Crystal	Symmetry	Method	ion-clamped dielectric constant
B₂O₆SnSr	R3̄, No. 148	ML-r²SCANh	2.95
YCu3S3	R-3	ML-HSE	7.50